Machine-learning estimates for real and hypothetical materials (not simulated directly).

[ML-DFT-r2SCAN] non-crystalline In9Te9Ag82 (remark: a learned potential made the glass): static dielectric constant = 19.3
[ML-DFT-r2SCAN] amorphous Si72K28 oxide (remark: a learned potential made the glass): static dielectric constant = 5.38